Formula, Symmetry, Case, Method, Remark, Result
orthorhombic Tl₄Sn₂GeSe₂S₈, "P2₁2₁2₁, #19", -, ML-r²SCAN+rVV10, -, shear elastic modulus 10.4 GPa
orthorhombic TbAuAl, "Pnma, #62", -, ML-r²SCAN, -, plasma energy ħω_p 3.49 eV
tetragonal Li₇O₃, "I4̄m2, #119", (105) surface plane, ML-r²SCAN, -, γ_surf 0.55 J/m^2
NaSbO3/BaTiO3 on NdGaO3(001), -, -, an ML model of a dielectric-dependent hybrid+SOC, this method failed a lab check, valence band lineup (first layer measured from the second layer) -1.26 eV
Zr₀.₄₇Ge₀.₂₅Si₀.₂₃Al₀.₀₅O₁.₀₃N₀.₆₃ glass, -, -, ML-r²SCAN, a learned potential made the glass, dielectric constant κ (static) 16.4
monolayer BiOCl on TiN(110), -, -, ML-r²SCAN+rVV10, -, W_ad (unrelaxed) 1.48 J/m^2
I4/mmm TiAl₃(001)/I4̄2d CuAlTe₂(110), -, -, ML-r²SCAN+rVV10 with HSE06 band edges, this method failed a lab check, electron injection barrier 1.25 eV
orthorhombic Ru₃ZnGe₂, "Cmmm, #65", -, ML-r²SCAN, -, ΔE_f -0.20 eV atom⁻¹
Al₀.₅₄Si₀.₄₆O₁.₂₈N₀.₃ glass, -, -, ML-r²SCAN, a learned potential made the glass, predicted electronic gap counting tail states 3.63 eV
Fm-3m Ag(111) on Fddd InOF(011), -, -, ML-r²SCAN+rVV10 with HSE06 band edges, this method failed a lab check, electron injection barrier 0.09 eV
Dy(IO3)3, P21/c, Fe-for-Dy substitution, ML-r²SCAN with HSE06 band edges, further charges may be stable; 4f levels left out, transition level ε(0/-) measured from the VBM 2.39 eV
tetragonal SrAl₄Ga₃, "P4/mmm, #123", -, ML-r²SCAN, -, predicted energy band gap 0.00 eV
amorphous Ni43Au32B25, -, -, ML-r²SCAN, a learned potential made the glass, mass per unit volume 12.34 g/cm3
Sc2Sn, R-3m, -, ML-GGA-PBEsol, -, ΔE_f -0.53 eV atom⁻¹
trigonal Ba₆Nb₄AlAg₂Mo₃, "P3̄1m, #162", -, ML-r²SCAN, without LO-TO splitting, highest Γ-point phonon frequency 300 cm^-1
monoclinic Ti₃Co₄Nb₄, "C2/m, #12", -, ML-r²SCAN, -, ΔE_f -0.12 eV atom⁻¹
PbZrO₃/LaScO₃ heterojunction on a (001) LaInO₃ substrate, -, -, an ML model of a dielectric-dependent hybrid+SOC, this method failed a lab check, valence band lineup (first layer measured from the second layer) 0.78 eV
monoclinic Sn₂O₃, "P2₁/c, #14", -, ML-r²SCAN, -, ε_s 12.2
orthorhombic Bi₃InSe₆, "Cmc2₁, #36", -, ML-r²SCAN+rVV10, without LO-TO splitting, highest Γ-point phonon frequency 215 cm^-1
Te₄₈Ge₂₈As₂₄ glass, -, -, ML-r²SCAN+rVV10, a learned potential made the glass, mass per unit volume 5.26 g/cm3
orthorhombic LaHfSbO₅, "C222₁, #20", (010) surface plane, ML-r²SCAN+rVV10, -, ionization potential 5.85 eV
Au7Ta, Fm-3m, -, ML-r²SCAN, -, plasma energy ħω_p 4.82 eV
cubic Sc₁₂Rh₆Pd, "Im3̄, #204", -, ML-r²SCAN, -, incompressibility 93 GPa
Rb2PbThSe4, P2/m, Ca on Rb's site, ML-r²SCAN with HSE06 band edges, further charges may be stable, transition level ε(0/-) measured from the VBM 2.28 eV
hexagonal CoSi₂OsRu₂N, "P6̄m2, #187", -, ML-r²SCAN, -, predicted energy band gap 0.00 eV
tetragonal Sr₂YTaO₆, "I4/m, #87", -, ML-HSE, -, electronic contribution to the dielectric constant 3.83
TeO₂-Bi₂O₃-Ta₂O₅ glass (molar ratio 77.3:19.6:3.1), -, -, ML-r²SCAN+rVV10, a learned potential made the glass, formation energy per atom -1.30 eV atom⁻¹
film of AlPt on a-SiO₂, -, -, ML-r²SCAN, a learned potential made the glass; this method failed a lab check, effective workfunction Φ_eff 4.18 eV
monoclinic CsRh₅S₈, "Cc, #9", -, ML-r²SCAN+rVV10, -, CBM effective mass 1.89 m₀
orthorhombic MgSnGa₁₀, "Pmmm, #47", -, ML-r²SCAN, -, predicted energy band gap 0.00 eV
trigonal Al₅Tl₃Ga₁₀Co₆, "P3̄, #147", -, ML-r²SCAN, -, incompressibility 78 GPa
Na2Li6Be3Al16SnTe32, Cc, -, ML-r²SCAN, -, shear elastic modulus 14.5 GPa